Formula, Functional, Remark, Φ_Bn [eV]
ZrGe2 on O-terminated diamond(111), ML-r2SCAN with HSE06 band edges, this method failed a lab check, 3.9
film of Ni3Si on O-terminated diamond(111), ML-r2SCAN with HSE06 band edges, this method failed a lab check, 3.8
film of Rh2Ge on Ge(110), ML-r2SCAN with HSE06 band edges, this method failed a lab check, 0.6
film of Ta5Si3 on CdTe(001), ML-r2SCAN with HSE06 band edges, this method failed a lab check, 0.4
film of YIn3 on InAs(001), ML-r2SCAN with HSE06 band edges, this method failed a lab check, -0.7
film of PtZn on GaAs(110), ML-r2SCAN with HSE06 band edges, this method failed a lab check, 0.6
PtBi2 on O-terminated diamond(110), ML-r2SCAN with HSE06 band edges, this method failed a lab check, 3.5
film of CoAl on ZnO(0001), ML-r2SCAN with HSE06 band edges, this method failed a lab check, -0.8
YC2 on ZnS(110), ML-r2SCAN with HSE06 band edges, this method failed a lab check, 1.1
film of CaGe on GaN(000-1), ML-r2SCAN with HSE06 band edges, this method failed a lab check, 1.2
NbO on InAs(110), ML-r2SCAN with HSE06 band edges, this method failed a lab check, -0.4
Y2Au on InGaAs2(001), ML-r2SCAN with HSE06 band edges, this method failed a lab check, -0.4
film of Ir2P on InAlP2(001), ML-r2SCAN with HSE06 band edges, this method failed a lab check, 1.1
film of TiIr on O-terminated diamond(111), ML-r2SCAN with HSE06 band edges, this method failed a lab check, 3.6
film of Ni3Si on AlGaSb2(001), ML-r2SCAN with HSE06 band edges, this method failed a lab check, 0.5
film of GdB2 on GaN(0001), ML-r2SCAN with HSE06 band edges, this method failed a lab check; 4f levels left out, 0.6
film of CaGe on 4H-SiC(000-1), ML-r2SCAN with HSE06 band edges, this method failed a lab check, 2.6
film of Cr on AlGaN2(0001), ML-r2SCAN with HSE06 band edges, this method failed a lab check, 1.5
film of ZrGa2 on ZnSe(001), ML-r2SCAN with HSE06 band edges, this method failed a lab check, 0.9
film of AuSb2 on InAs(110), ML-r2SCAN with HSE06 band edges, this method failed a lab check, -0.3
film of PdH on c-BN(001), ML-r2SCAN with HSE06 band edges, this method failed a lab check, 3.2
film of GdB2 on In2AsP(110), ML-r2SCAN with HSE06 band edges, this method failed a lab check; 4f levels left out, -0.1
AuGa2 on Si(001), ML-r2SCAN with HSE06 band edges, this method failed a lab check, 0.7
"film of Zr3Cu4Si2 on Si(001), with P segregated at the interface", ML-r2SCAN with HSE06 band edges, this method failed a lab check, 0.3
PdSb2 on Si(111), ML-r2SCAN with HSE06 band edges, this method failed a lab check, 0.7
film of ScPt on CdS(10-10), ML-r2SCAN with HSE06 band edges, this method failed a lab check, 0.0
Ni3Si on InGaP2(110), ML-r2SCAN with HSE06 band edges, this method failed a lab check, 0.8
film of CoAl on GaN(000-1), ML-r2SCAN with HSE06 band edges, this method failed a lab check, 0.2
film of Rh2Sb on SiGe(001), ML-r2SCAN with HSE06 band edges, this method failed a lab check, 0.8
film of BeAu on 4H-SiC(0001), ML-r2SCAN with HSE06 band edges, this method failed a lab check, 1.6
film of IrTe2 on BAs(001), ML-r2SCAN with HSE06 band edges, this method failed a lab check, 1.4
CoGa on Ge(110), ML-r2SCAN with HSE06 band edges, this method failed a lab check, 0.5